Wherever a method is named below, the value is a machine-learned estimate of what it would give, not a calculation or measurement. Some random noise has been added.

With the estimated HSE06 functional, the neutral-state binding energy for a defect pair in SiGe with substitutional Cr on the Si site next to a single Cd atom replacing Si works out to 0.5 eV.
This section concerns a single Bi atom replacing Si at the interface of ErSb on Si(110) (remark: an idealized interface), whose segregation energy per dopant atom in estimated r2SCAN is about -1.83 eV.
Based on estimated r2SCAN, the segregation energy (negative when the best interface site is more stable than a site inside the semiconductor) for the Zr5Si3/Ge(110) heterointerface hosting a single S atom replacing Ge (remark: an idealized interface) is estimated at -3.3 eV.
Estimated HSE06 predicts the interstitial binding energy (relative to the existing neutral cluster and a distant neutral interstitial, positive if bound) for the F_i defect bound to a vacancy whose nearest neighbours include three Sb in Si (Fd-3m) to be 2.3 eV.
The value we adopt for the estimated r2SCAN segregation energy (final minus initial energy as the dopant leaves the semiconductor interior for the best interface site) of the K/Si(001) interface with Hf at an interstitial site (remark: an idealized interface) is about -0.93 eV.
Q: What is the estimated HSE06 defect-pair binding energy for the nearest-neighbour configuration of an extra Ru atom between lattice sites and substitutional Pt on the Sn site in SnO (remark: all defects neutral)? A: about 1.90 eV.
For the neutral-pair binding energy for substitutional Au on the Mo site as a nearest neighbour of Nb substituting for Mo in monolayer MoS2, the estimated HSE06 value is 1.1 eV.
The entry for Ga substituting for Si and one vanadium atom in place of a host Si atom in adjacent positions in the SiGe lattice records the estimated HSE06 defect binding energy (pair and separate parts all uncharged, positive means bound) as 1.35 eV.
What does estimated HSE06 give for the binding energy (separated minus paired, all defects neutral) of the Re_Ca substitutional defect as a nearest neighbour of substitutional Sr on the Ca site in fluorite CaF2? 0.8 eV.
Note on the Ag interstitial at the buried interface of YSb (rock salt)-covered Ge(001) (remark: an idealized interface): interface segregation energy (referenced to the dopant inside the semiconductor, negative if the best interface site attracts it) with estimated r2SCAN is -1.8 eV.
With the estimated HSE06 functional, the pair stabilization energy (energy saved by combining two neutral defects into a neutral complex) for a defect pair in SiGe (F-43m) with interstitial Au next to an interstitial C atom works out to 1.44 eV.
For the defect in silicon made by adding the S_i defect to the vacancy-dopant cluster Se3V, the estimated HSE06 incremental binding energy (separate cluster and interstitial minus the combined complex, all neutral) is 2.2 eV.
For a defect pair in monoclinic HfO2 with a single Sc atom replacing Hf next to a single Fe interstitial (remark: all defects neutral), the pair binding energy expected from estimated HSE06 is about 5.3 eV.
Evaluating the pairing energy (isolated neutral defects minus neutral pair, positive if bound) for Mn substituting for Ge and the Y_Si substitutional defect on neighbouring sites in SiGe (F-43m) with estimated HSE06 gives about 2.4 eV.
